Surrogate-model predictions

{"formula": "I-4 Ti3Ge(110) on Cmcm TlI(010)", "xc": "estimated r²SCAN+rVV10", "remark": "this method failed a lab check: work of separation", "work per unit area to separate the interface into two free surfaces [J/m²]": 0.91}